| Crystal | Space group | Case | Method | Remark | Result |
|---|---|---|---|---|---|
| ZrGa on β-Ga2O3(100) | - | - | ML-DFT-r2SCAN | - | interfacial energy per unit area (γ$_{int}$) -1.06 J/m^2 |
| CdIn4P4O | R3m | O on P's site, in the growth that favours it most | ML-r2SCAN+rVV10 with HSE06 band edges | further charges may be stable | defect formation energy at mid-gap 0.90 eV |
| orthorhombic cesium scandium rhenium sulfide Cs$_{7}$ScRe$_{7}$S$_{19}$ | Cmcm, No. 63 | V$_\text{Cs}$ center, in the growth that favours it most | ML-r2SCAN+rVV10 with HSE06 band edges | further charges may be stable | defect formation energy at mid-gap 0.22 eV |
| BaNi3Zn2 | P6/mmm | (30-31) surface | ML-DFT-r2SCAN | - | work function 3.11 eV |
| β-AlGaO$_{3}$/β-Ga$_{2}$O$_{3}$ interface on a (010) β-Al$_{1.5}$Ga$_{0.5}$O$_{3}$ substrate | - | - | an ML model of a dielectric-dependent hybrid + spin-orbit coupling | this method failed a lab check | band offset VBM(β-AlGaO$_{3}$) − VBM(β-Ga$_{2}$O$_{3}$) -0.01 eV |
| Zr solute in Ag at 500 K | - | - | ML-DFT-r2SCAN | - | Gibbs energy of GB segregation -0.16 eV |
| monoclinic lanthanum lutetium vanadium oxide La$_{2}$LuV$_{3}$O$_{12}$ | C2/c, No. 15 | neutral v$_\text{O}$ center, O-rich | ML-DFT-r2SCAN | - | defect formation energy 4.93 eV |
| Ti3Tl5Fe2 | C2 | - | ML-PBEsol + spin-orbit coupling | - | ρ(300 K) 113 μΩ·cm |
| trigonal copper gallium aluminum oxide Cu$_{2}$GaAlO$_{4}$(10-15) surface | P-3m1, No. 164 | from the bulk band edges | ML-DFT-HSE06 | - | E$_{vac}$ − E$_{VBM}$ 5.50 eV |
| amorphous Si84Sr16 oxide | - | - | ML-r2SCAN with HSE06's shift | a learned potential made the glass; this method failed a lab check | estimated Tauc band gap 6.73 eV |
| tetragonal MgAl$_{2}$GeN$_{4}$ | I-42m, No. 121 | V$_\text{N}$ center | ML-r2SCAN with HSE06 band edges | further charges may be stable | acceptor ionization energy (0/-1) 4.15 eV |
| In | I4/mmm | dilute Ta solute | ML-DFT-r2SCAN | - | impurity solution energy relative to its pure element 1.89 eV |
| monolayer WSe2 on Ti2CCl2 | - | - | ML-r2SCAN+rVV10 | - | energy per unit area to separate the interface into unrelaxed slabs 0.29 J/m^2 |
| tetragonal tantalum nickel cobalt selenide Ta$_{2}$Ni$_{4}$Co$_{3}$Se | I4/mmm, No. 139 | - | ML-r2SCAN+rVV10 | - | E$_{f}$ -0.24 eV/atom |
| amorphous Ta71Ca29 oxynitride with 50% N | - | - | ML-r2SCAN+rVV10 | a learned potential made the glass | density 7.46 g/cm^3 |
| Au(111)/MoO$_{3}$(100) interface | - | - | ML-r2SCAN+rVV10 with HSE06 band edges | - | barrier height Φ$_{Bn}$ 0.41 eV |